Rough figures, taken from calculations and perturbed at random

approximate HSE06 predicts that Al on Ti's site next to Nb on Ti's site in anatase TiO2 in I41/amd has an E_bind (positive if bound) for Al_Ti[0] + Nb_Ti[+] → (Al_Ti–Nb_Ti)[+] of -0.58 eV. approximate HSE06 gives a complex of a Ga substitutional and the Co interstitial (Ga_Si–Coᵢ) in diamond cubic Si an E_bind (positive if bound) for neutral defects of 1.82 eV. approximate HSE06 predicts that a complex of a Cl dopant on an O site and a Ga dopant on a Zr site (Cl_O–Ga_Zr) in m-ZrO₂ has an E_bind (positive if bound) for Cl_O[+] + Ga_Zr[-] → (Cl_O–Ga_Zr)[0] of 1.76 eV. approximate HSE06 predicts that a complex of an Al dopant on an Y site and a F dopant on an O site (Al_Y–F_O) in cubic Y₂O₃ has an E_bind (positive if bound) for Fermi level at the host's own trapped hole's level of -0.38 eV. approximate HSE06 predicts that a complex of a Ga dopant on a Si site and a Sn dopant on a Si site (Ga_Si–Sn_Si) in alpha-quartz SiO₂ in P3₂21 has an E_bind (positive if bound) for Ga_Si[-] + Sn_Si[0] → (Ga_Si–Sn_Si)[-] of -0.16 eV. approximate HSE06 predicts that a complex of a Fe dopant on a Ga site and a Hf dopant on a Ga site (Fe_Ga–Hf_Ga) in monoclinic Ga₂O₃ has an E_bind (positive if bound) for neutral defects of 0.7 eV. approximate HSE06 predicts that a complex of a Te dopant on an As site and a Te dopant on an As site (Te_As–Te_As) in zincblende GaAs in F4̄3m has an E_bind (positive if bound) for Te_As[+] + Te_As[+] → (Te_As–Te_As)[2+] of 0.09 eV. approximate HSE06 gives a complex of a Be dopant on an Al site and a C dopant on an As site (Be_Al–C_As) in zincblende AlAs in F4̄3m an E_bind (positive if bound) for Be_Al[-] + C_As[-] → (Be_Al–C_As)[2-] of -0.59 eV.